Machine-learning estimates, not calculations

When the complex formed by Cu at an interstitial site and Cu at an interstitial site in baddeleyite-type hafnium oxide is calculated with estimated DFT-HSE06 (remark: shallow levels aren't counted), the E(3+/2+) - E_VBM is 2.18 eV.